These calculated values have been blurred a little, so none is exact.

For the niobium–phosphorus complex ($\mathrm{Nb_{Mo}}$–$\mathrm{P_{S}}$) in molybdenite (MoS$_2$) (P6$_3$/mmc, hexagonal), approximate hybrid DFT (HSE06) gives the binding energy of the complex (> 0 is attractive) for neutral pair from neutral constituents as about -0.15 eV.
Approximate hybrid DFT (HSE06) predicts the charge-state transition level (+4/+2) under the CBM for a nitrogen atom occupying an oxygen lattice site ($\mathrm{N_{O}}$) in m-ZrO$_2$ to be 3.0 eV.
Property: upper limit on E$_{mig}$ for 3D diffusion; system: diffusion of interstitial manganese in θ-Al$_2$O$_3$ (charge state 0, unpaired electrons: 3); approximate DFT (r2SCAN) value: about 2.36 eV.
For Tl(0001) on Ta2C(0001) (anti-CdI2 structure), the interface separation energy at the approximate r2SCAN+rVV10 level of theory is 1.80 J/m².
According to approximate r2SCAN (VASP, cutoff ev: 450, mesh ang: 32), the segregation energy per defect for the Σ11(113) boundary of cobalt with O solute in interstice 1 equals about -0.22 eV.
In approximate DFT (r2SCAN), the segregation energy per defect associated with a (11-22) grain boundary in Ru with S in hole 1 is about -1.3 eV.
Checked the approximate DFT (r2SCAN) E(Ge site, 2nd Si$_{0.5}$Ge$_{0.5}$ atomic layer) − E(main interface site) for gallium substituted for germanium or silicon at the interface of Si$_{0.5}$Ge$_{0.5}$ grown on Si(110) (sheet concentration of 1.19×10¹⁴ atoms/cm²) (remark: the alloy is an ordered stand-in) and got 0.07 eV.
